Estimates from a network trained on simulations for known or invented materials.

Task: estimate the ML-r2SCAN meta-GGA result for La4Zn3Ir2Rh2Au2 (space group I4mm).
Answer: imaginary part of the interband dielectric function at 5 eV 7.28

Q: What does ML-r2SCAN meta-GGA give for Sr<sub>3</sub>La<sub>3</sub>Sc<sub>5</sub>Si<sub>8</sub>Bi<sub>2</sub>Sb<sub>6</sub> (space group #2)?
A: The elastic constant C<sub>44</sub> is 33.3 GPa.

Task: estimate the ML-r2SCAN meta-GGA result for Ba<sub>4</sub>Sn<sub>3</sub>O<sub>10</sub> (space group #42).
Answer: maximum thin-film energy harvesting figure of merit 0.77 GPa

Q: What does ML-r²SCAN+rVV10 give for Ca<sub>4</sub>Fe<sub>9</sub>Cu<sub>2</sub>Cd<sub>3</sub>Al<sub>10</sub> (space group #47)?
A: The energy of the lowest non-ferromagnetic order relative to the ferromagnetic state is -16 meV per magnetic atom.

Q: What does ML-r²SCAN+rVV10 shifted to the HSE06 gap give for Cs<sub>3</sub>Rb<sub>5</sub>Tl<sub>4</sub>CdBr<sub>8</sub>Cl<sub>6</sub> (space group #166)?
A: The ideal solar cell efficiency for a 0.5 μm thick absorber with direct absorption only is 0.0 %.

Q: What does ML-r2SCAN meta-GGA give for Y10RhCd3 (space group P63/mmc)?
A: The shear wave velocity is 2.14 km s⁻¹.

Task: estimate the ML-r2SCAN meta-GGA result for Ti<sub>2</sub>PPd<sub>9</sub> (space group #123).
Answer: bandgap calculated with spin–orbit coupling (SOC) 0.00 eV

Task: estimate the ML-r2SCAN meta-GGA result for Ba3SiGa (space group I4/mmm).
Answer: mass density 4.47 g/cm³

Task: estimate the ML-r²SCAN+rVV10 shifted to the HSE06 gap result for KAgSe<sub>2</sub> (space group #15).
Answer: photon energy at which the direct absorption coefficient reaches 1 μm⁻¹ 1.58 eV

Task: estimate the ML-r2SCAN meta-GGA result for V<sub>4</sub>Ru<sub>3</sub>Mn (space group #47).
Answer: imaginary part of the interband dielectric function at 1.5 eV 29.3

Q: What does ML-r²SCAN+U give for AlIrO3 (space group C2/m) (at 300 K)?
A: The phonon thermal conductivity for a grain size of 100 nm is 21.9 W/(m K).

Task: estimate the ML-r2SCAN meta-GGA result for Gd<sub>12</sub>Nb<sub>3</sub>SbO<sub>28</sub> (space group #31).
Answer: J<sub>s</sub> 0.005 T

Task: estimate the ML-r2SCAN meta-GGA result for PtSc<sub>4</sub>Ru<sub>5</sub> (space group #123).
Answer: imaginary part of the interband dielectric function at 0.75 eV 46.2

Task: estimate the ML-r2SCAN meta-GGA result for In3Bi2TeS3 (space group Ibam).
Answer: shear wave velocity 1.43 km s⁻¹

Task: estimate the ML-r²SCAN+rVV10 result for Pm-3m ScAl3(110) on Fm-3m NiO(100).
Answer: shortest nearest-neighbour distance across the interface 1.89 Å

Q: What does ML-r2SCAN meta-GGA give for NbV3Co5B3 (space group P2/m)?
A: The energy of the lowest non-ferromagnetic order relative to the ferromagnetic state is 3 meV per magnetic atom.

Task: estimate the ML-HSE06 hybrid DFT result for BaNa7Tm2Mg7Cu7Se18 (space group P2/c) (remark: 4f levels left out).
Answer: estimated lowest direct bandgap 2.28 eV

Q: What does ML-r2SCAN meta-GGA give for Ca<sub>2</sub>NiPt<sub>5</sub> (space group #55)?
A: The visible transmittance T<sub>vis</sub> at a film thickness of 10 nm is 21.0 %.

Task: estimate the ML-HSE06 hybrid DFT result for Nd<sub>5</sub>O<sub>4</sub>(TeO<sub>3</sub>)<sub>2</sub>Br<sub>3</sub> (space group #12).
Answer: clamped-ion polarisability 44.6 Å³ per formula unit

Task: estimate the ML-r²SCAN+rVV10 result for Hf<sub>5</sub>Si<sub>4</sub> (space group #62).
Answer: net magnetization 0.000 μB per atom

Task: estimate the ML-r2SCAN meta-GGA result for RuOCl (space group P41212).
Answer: real part of the relative permittivity at 633 nm 2.8

Q: What does ML-r2SCAN meta-GGA give for AlFeCu<sub>2</sub>Ag<sub>4</sub>Pt<sub>6</sub> (space group #216)?
A: The largest sphere-integrated spin magnetic moment is 3.50 μ_B.

Task: estimate the ML-r2SCAN meta-GGA result for ZrIrW<sub>32</sub>C (space group #6).
Answer: resistivity–mean free path product along the worst axis 14.6 ×10⁻¹⁶ Ω m²

Task: estimate the ML-r2SCAN meta-GGA result for La<sub>4</sub>Sc<sub>12</sub>Te<sub>3</sub>C<sub>8</sub>Se<sub>6</sub> (space group #83).
Answer: real part of the relative permittivity at 633 nm 10.8

Task: estimate the ML-r²SCAN+SOC result for Rb<sub>2</sub>AgLaBr<sub>6</sub> (space group #12).
Answer: SOC-corrected r2SCAN band gap 3.60 eV

Q: What does ML-r²SCAN+rVV10 give for Mg<sub>3</sub>CdBr<sub>8</sub> (space group #166)?
A: The mean atomic volume is 27.2 Å3/atom.

Q: What does ML-r²SCAN+U give for Mn<sub>10</sub>NiAsW<sub>2</sub>O<sub>16</sub> (space group #6)?
A: The net magnetization is 0.002 μB per atom.

Q: What does ML-r2SCAN meta-GGA give for LaIrGeP (space group #129)?
A: The imaginary part of the interband dielectric function at 3 eV is 12.7.

Q: What does ML-HSE06+SOC give for the In<sub>0.75</sub>Al<sub>0.0625</sub>Ga<sub>0.1875</sub>P/Hg<sub>0.3125</sub>Cd<sub>0.25</sub>Mg<sub>0.4375</sub>S<sub>0.75</sub>Se<sub>0.25</sub> heterojunction, pseudomorphic on InP(110)?
A: The estimated band gap E<sub>g</sub> of Hg<sub>0.3125</sub>Cd<sub>0.25</sub>Mg<sub>0.4375</sub>S<sub>0.75</sub>Se<sub>0.25</sub> is 1.98 eV.

Task: estimate the ML-r²SCAN+SOC result for Rb<sub>2</sub>CeAl<sub>2</sub>Ge<sub>2</sub>F<sub>16</sub> (space group #4).
Answer: linear-in-k valence-band spin-splitting parameter 0.0831 eV Å

Q: What does ML-r2SCAN meta-GGA give for CsB<sub>4</sub>O<sub>6</sub> (space group #148)?
A: The electron effective mass in the ab plane is 0.89 m_e.

Q: What does ML-r2SCAN meta-GGA give for Ba<sub>4</sub>Sr<sub>4</sub>Cd<sub>2</sub>AsPO<sub>7</sub> (space group #146)?
A: The electron DOS effective mass is 0.35 m_e.